To the reader: each result here is what a machine-learned model estimates the named functional would give, not a calculation or measurement. Some random noise has been added.

In the case of the 1NN complex of P on the S sublattice with the Sc-on-Mo substitution in MoS2 (P63/mmc), the pairing energy (isolated neutral defects minus neutral pair, positive if bound) from estimated HSE06 is 0.0 eV.
Checked the estimated HSE06 pair binding energy for the nearest-neighbour configuration of substitutional Ag on the C site and the C_i defect in C (remark: all defects neutral) and got 1.3 eV.
Note on N occupying one Ge site in the first coordination shell of the Li_i defect in germanium (remark: all defects neutral): defect-defect binding energy with estimated HSE06 is 1.29 eV.
We consider the vacancy-dopant cluster Be2V in germanium with a single Fe interstitial attached, for which the estimated HSE06 interstitial binding energy (relative to the existing neutral cluster and a distant neutral interstitial, positive if bound) is 2.4 eV.
Q: What is the estimated HSE06 pair stabilization energy (energy saved by combining two neutral defects into a neutral complex) for an extra N atom between lattice sites and B at a site normally held by In on neighbouring sites in zinc-blende InP? A: 2.1 eV.
System: the Al2V cluster in germanium with the W interstitial attached (remark: all defects neutral); functional: estimated HSE06; incremental interstitial binding energy: 3.0 eV.
For an extra W atom between lattice sites and the Ti interstitial in adjacent positions in the InP lattice, the binding energy (energy released when two neutral defects form a neutral pair) expected from estimated HSE06 is 1.42 eV.
Method: estimated r2SCAN; property: segregation energy (final minus initial energy as the dopant leaves the semiconductor interior for the best interface site); structure: an interface between Pd and SiGe(001) containing a single vanadium interstitial (remark: an idealized interface); value: -2.1 eV.
For the Ge-on-Si substitution immediately neighbouring the B interstitial in α-quartz SiO2, we find the estimated HSE06 association energy (energy released on pairing, with all species neutral) to be 1.30 eV.
Checked the estimated HSE06 binding energy (neutral pair relative to its separate neutral parts, positive if bound) for the 1NN complex of substitutional Br on the Ge site with the Cu-on-Ge substitution in Ge and got 2.1 eV.
In estimated r2SCAN, the segregation energy (dopant energy at the best interface site minus that inside the semiconductor) associated with the Cu_i defect at an interface site in the Pt/Si(001) stack (remark: an idealized interface) is -1.5 eV.
Going by estimated HSE06, the pair binding energy (neutral charge states, negative if unbound) for a defect pair in SiGe (F-43m) with a single Nb atom replacing Si next to one Al atom in place of a host Si atom should be 1.3 eV.
For H at an interstitial site at the Si(001) face beneath a layer of Er5Si3 (remark: an idealized interface), the interfacial dopant segregation energy expected from estimated r2SCAN is -1.5 eV.
Modelling Co(0001) in contact with baddeleyite-type ZrO2(001) across an interface containing Cl at 0.20 monolayer coverage (remark: this method failed a lab check: a work of adhesion's change between two substrates) with estimated r2SCAN+rVV10, one finds that the work of adhesion (energy per area to part the interface into relaxed surfaces, leaving the impurity where the energy is lower) is about 0.5 J/m2.
The entry for the interface between Cr(110) and NiGe(210) (MnP structure) containing 0.25 ML of S (remark: not checked against measurements) records the estimated r2SCAN relaxed work of separation (impurity left on the energetically preferred surface) as about 1.6 J/m2.
At the estimated r2SCAN level, the relaxed separation energy per unit area for Fe(110) bonded to Zr-ended aluminium diboride-type ZrB2(0001) with 7.7 Cl atoms per square nanometre in between (remark: not checked against measurements) is about 0.40 J/m2.
Applied to a monovacancy with one Mg and one Ga substituted in its first shell in Ge (Fd-3m), estimated HSE06 gives the total complex binding energy (summed formation energies of the neutral constituents minus that of the neutral cluster) as 2.64 eV.
Within the estimated r2SCAN approximation, the segregation energy for substitutional As in the interfacial region of VGe2 (CrSi2 type)/Ge(110) (remark: an idealized interface) takes the value about -1.4 eV.
